Learned estimates of DFT results for real and hypothetical materials (not first-principles results).

ML-r²SCAN+U gives Ni2I5 in C2/c a spin polarisation at Fermi level of 94 %.